Calculated results with some random noise added

Formula  Space group  Case  Method  Remark  Result
β-Ga2O3  C2/m  C on O's site next to interstitial Li  approximate hybrid DFT (HSE06)  the host may rearrange around C_O–Li_i(+3)  transition level above valence band (+3/+1) 1.99 eV
orthorhombic HfO2  Pca21, No. 29  V_O–Ti_Hf complex  approximate hybrid DFT (HSE06)  -  transition level above valence band (-1/-2) 4.98 eV